# Output of a DFT surrogate for real and hypothetical materials (not calculations)

1. monoclinic CaAl2O4 (space group P21/m): ML-r2SCANh static permittivity 10
2. glassy Si0.9Sn0.1O2: ML-r2SCAN+rVV10 (remark: a learned potential made the glass) density 2.6 g/cm³
3. amorphous SiO2/HfO2 with a dipole layer of B oxide (10.9×10¹⁴ cations/cm²): ML-DFT-r2SCAN (remark: a learned potential made the glass; this method failed a lab check; the HfO2 is largely crystalline) threshold shift -0.14 V
4. glassy Zr0.73W0.24K0.03O2.195: ML-r2SCAN+rVV10 (remark: a learned potential made the glass) density 5.7 g/cm³
5. glassy As35Sb16Te49: ML-r2SCAN+D3 (remark: a learned potential made the glass) formation energy 0.1 eV/atom
6. trigonal Ba5Mo5S14(10-10) (space group P-3m1): ML-DFT-r2SCAN adsorption energy of H2O by r2SCAN -0.9 eV
7. Ca2N contact to ZnS (110): ML-DFT-r2SCAN interface energy -1.5 J/m²
8. glassy Si0.73Sr0.21Sc0.06O1.76: an ML model of a learned potential density 2.8 g/cm³
9. monoclinic AuTiF6(1 0 -1) (space group P21/m): ML-r2SCAN+U ionization energy 8.7 eV
10. CaMgPt4 (space group F-43m), (311) surface: ML-RPBE adsorption energy of OH by RPBE -0.9 eV
11. rhombohedral ZnAlPSe (space group R3m), Rh dopant on an Al site (Rh_{Al}): an ML model of the study of a defect (r2SCAN, against HSE06's band edges) (remark: further charges may be stable) defect's formation energy in mid-gap, under the growth that favours it 2.8 eV
12. amorphous Zn53Ge47 oxide: ML-r2SCAN+rVV10 (remark: a learned potential made the glass) Young's modulus 78 GPa
13. Cu (001)/MgAl2O4 (001) interface: ML-r2SCAN+rVV10 (remark: this method failed a lab check) work of separation 0.8 J/m²
14. AlAs/GaP0.6875As0.3125 heterojunction (substrate: AlAs0.75Sb0.25(001)): ML-HSE06 + SOC (remark: this method failed a lab check) electron barrier from the first layer into the second -0.1 eV
15. In0.3125Ga0.6875As0.8125Sb0.1875/GaSb0.375As0.625 heterojunction (substrate: GaAs(001)): ML-HSE06 + SOC (remark: this method failed a lab check) electron barrier from the first layer into the second 0.3 eV
16. amorphous Si47Al41Zr12 oxynitride with 6% N: ML-r2SCAN+rVV10 (remark: a learned potential made the glass) formation energy -3.0 eV/atom